Within ML-r2SCAN+rVV10, Sr$_4$La$_2$SiRh$_2$ [No. 17] is found to have a bulk elastic modulus of 32 GPa.